Estimated by a model fitted to DFT

When YCu₅ (0001) on a cubic CdS (100) substrate is calculated with ML-estimated r2SCAN+rVV10 (remark: this method failed a lab check: work of separation), the work of separation (WoS) is 2.3 J/m^2. We ran ML-estimated r2SCAN+rVV10 on ZrRh₃ (111) on a GaS (0001) substrate (remark: this method failed a lab check: work of separation) and found that its work of separation (WoS) is 1.4 J/m^2. We ran ML-estimated r2SCAN+rVV10 on trigonal La₂O₃ (0001) on a KErS₂ (0001) substrate and found that its work of separation (WoS) is 0.3 J/m^2. We ran ML-estimated r2SCAN+rVV10 on V₈N (110) on a ThSe₂ (101) substrate (remark: this method failed a lab check: work of separation) and found that its work of separation (WoS) is 2.4 J/m^2. When Ru₇B₃ (10-10) on a MoC (10-10) substrate is calculated with ML-estimated r2SCAN+rVV10, the work of separation (WoS) is 4.8 J/m^2. We ran ML-estimated r2SCAN+rVV10 on Pt (111) on a Ti₂O₃ (0001) substrate and found that its work of separation (WoS) is 3.3 J/m^2. When Fm-3m Pb(110) on I4/mcm Mo5Ge3(110) is calculated with ML-estimated r2SCAN+rVV10, the work of separation (WoS) is 2 J/m^2. When Pm-3m KMgH3(110) on Pnma Bi2S3(100) is calculated with ML-estimated r2SCAN+rVV10, the work of separation (WoS) is 0.5 J/m^2. We ran ML-estimated r2SCAN+rVV10 on GdScO₃ (110) on a La₂Pd₂O₅ (110) substrate and found that its work of separation (WoS) is 1.7 J/m^2. When BaPd (111) on a HfS₂ (0001) substrate is calculated with ML-estimated r2SCAN+rVV10 (remark: this method failed a lab check: work of separation), the work of separation (WoS) is 1 J/m^2. We ran ML-estimated r2SCAN+rVV10 on AlP (110) on a La₂TiO₅ (100) substrate and found that its work of separation (WoS) is 2.3 J/m^2. We ran ML-estimated r2SCAN+rVV10 on MoB₂ (10-14) on an YSi (010) substrate and found that its work of separation (WoS) is 2.3 J/m^2. We ran ML-estimated r2SCAN+rVV10 on LaPb₃ (110) on a Sr₄P₂O (001) substrate (remark: this method failed a lab check: work of separation) and found that its work of separation (WoS) is 1 J/m^2. When Mo₂GaC (0001) on a PdSe₂ (001) substrate is calculated with ML-estimated r2SCAN+rVV10 (remark: this method failed a lab check: work of separation), the work of separation (WoS) is 3.1 J/m^2. We ran ML-estimated r2SCAN+rVV10 on R-3m TlBiTe2(0001) on Pnnm RuSb2(110) and found that its work of separation (WoS) is 0.5 J/m^2. We ran ML-estimated r2SCAN+rVV10 on Sr₃V₂O₈ (0001) on an ε-GaSe (0001) substrate and found that its work of separation (WoS) is 0.3 J/m^2. We ran ML-estimated r2SCAN+rVV10 on InP (100) on a ZnIn₂Se₄ (100) substrate and found that its work of separation (WoS) is 2.4 J/m^2. When Pt₂Si (101) on a ScSi (001) substrate is calculated with ML-estimated r2SCAN+rVV10, the work of separation (WoS) is 2.9 J/m^2. When F-43m NiMnSb(111) on C2/m CuAl(001) is calculated with ML-estimated r2SCAN+rVV10, the work of separation (WoS) is 2.9 J/m^2. We ran ML-estimated r2SCAN+rVV10 on MoN (10-10) on a PaN (100) substrate and found that its work of separation (WoS) is 3.5 J/m^2. We ran ML-estimated r2SCAN+rVV10 on Pm-3m Ba3SnO(100) on R-3m Bi(0001) and found that its work of separation (WoS) is 1 J/m^2. We ran ML-estimated r2SCAN+rVV10 on V₆C₅ (0001) on a BaSnF₆ (11-20) substrate (remark: this method failed a lab check: work of separation) and found that its work of separation (WoS) is 1.2 J/m^2. We ran ML-estimated r2SCAN+rVV10 on CsPbCl₃ (110) on a trigonal Si₃N₄ (10-10) substrate and found that its work of separation (WoS) is 1.3 J/m^2. When Nb₃B₂ (100) on a fcc Co (111) substrate is calculated with ML-estimated r2SCAN+rVV10, the work of separation (WoS) is 4.6 J/m^2. When I4/mcm TiSb2(112) on Fm-3m Rh2P(110) is calculated with ML-estimated r2SCAN+rVV10, the work of separation (WoS) is 2.6 J/m^2. We ran ML-estimated r2SCAN+rVV10 on Pm-3n Nb3Pt(111) on P42/nmc HfO2(101) (remark: this method failed a lab check: work of separation) and found that its work of separation (WoS) is 2.3 J/m^2. When Cmce CoGe2(111) on Im-3m Ta(110) is calculated with ML-estimated r2SCAN+rVV10, the work of separation (WoS) is 3.9 J/m^2. When Ag₃Sn (001) on a HoTe (100) substrate is calculated with ML-estimated r2SCAN+rVV10, the work of separation (WoS) is 1.2 J/m^2. We ran ML-estimated r2SCAN+rVV10 on I41/a HfGeO4(112) on I4/mmm CaO2(001) and found that its work of separation (WoS) is 1 J/m^2. When Ba(110) on TiN(001) (rock salt structure) is calculated with ML-estimated r2SCAN+rVV10 (remark: this method has passed no lab check, and failed one on pairs that react), the interfacial cleavage energy is 0.9 J/m^2. We ran ML-estimated r2SCAN+rVV10 on CuPd (110) bonded to TiO2-terminated SrTiO₃ (001) (cubic perovskite type) (remark: this method failed a lab check: a work of adhesion's change between two substrates) and found that its interfacial cleavage energy is 1.3 J/m^2. We ran ML-estimated r2SCAN+rVV10 on Mg (10-10) on a CaZn₂P₂ (0001) substrate (remark: this method failed a lab check: work of separation) and found that its work of separation (WoS) is 1 J/m^2.